Surrogate-model predictions for known or invented materials

At the ML-DFT (r2SCAN) level, largely disordered Al₃Cd on ZrO₂ (remark: a learned potential made the glass) shows a work of adhesion Wad for rigid separation of 2.10 J/m².